Task: estimate the ML-r2SCAN result for Ni2Te3 in No. 167.
Answer: R(450 nm) 54.6 %

Q: What does ML-r2SCAN give for CaZrNb4 in No. 7?
A: The R(450 nm) is 54.3 %.

Task: estimate the ML-r2SCAN result for BaCo2Zn2 in No. 139.
Answer: R(450 nm) 52.8 %

Q: What does ML-r2SCAN give for SrCuIn in No. 189?
A: The R(450 nm) is 51.2 %.

Task: estimate the ML-r2SCAN result for Ta5Cr4Ni in P4/mmm.
Answer: R(450 nm) 54.4 %

Q: What does ML-r2SCAN give for Ca3PdNb5 in P-62m?
A: The R(450 nm) is 53.1 %.

Task: estimate the ML-r2SCAN result for Ce2Zn5IrPd8 in No. 6.
Answer: R(450 nm) 52.0 %

Q: What does ML-r2SCAN give for Sr2La6ZnAg3Ru4 in No. 10?
A: The R(450 nm) is 52.1 %.

Q: What does ML-r2SCAN+rVV10 give for Zr4NTe5 in No. 12?
A: The R(450 nm) is 37.3 %.

Task: estimate the ML-r2SCAN result for Pd3Ag3Au2 in No. 47.
Answer: R(450 nm) 51.3 %

Task: estimate the ML-r2SCAN result for Ni15Al4Ge in No. 107.
Answer: R(450 nm) 58.6 %

Task: estimate the ML-r2SCAN result for GdAuSi in No. 187.
Answer: R(450 nm) 36.2 %

Task: estimate the ML-r2SCAN result for La4ZnAu3 in No. 166.
Answer: R(450 nm) 57.1 %

Task: estimate the ML-r2SCAN result for Ti2IrCo in No. 63.
Answer: R(450 nm) 53.0 %

Task: estimate the ML-r2SCAN result for HfNi4P2 in P42/mnm.
Answer: R(450 nm) 41.8 %

Task: estimate the ML-r2SCAN result for K3Rh3Se8 in R-3m.
Answer: R(450 nm) 37.5 %

Task: estimate the ML-r2SCAN result for Dy2NiSn2Ru in No. 166.
Answer: R(450 nm) 43.0 %

Task: estimate the ML-r2SCAN result for Cu6Al5 in No. 2.
Answer: R(450 nm) 67.8 %

Q: What does ML-r2SCAN give for Ge3PdPt2 in No. 123?
A: The R(450 nm) is 55.9 %.

Q: What does ML-r2SCAN give for YPtGa in No. 62?
A: The R(450 nm) is 41.7 %.

Q: What does ML-r2SCAN give for Mo3GaAl4 in No. 31?
A: The R(450 nm) is 45.7 %.

Task: estimate the ML-r2SCAN result for Cu8Si4Ir2PtAu2 in No. 71.
Answer: R(450 nm) 50.3 %

Q: What does ML-r2SCAN give for SrRh2GaSn in No. 107?
A: The R(450 nm) is 47.2 %.

Task: estimate the ML-r2SCAN result for TaZn3 in No. 123.
Answer: R(450 nm) 45.1 %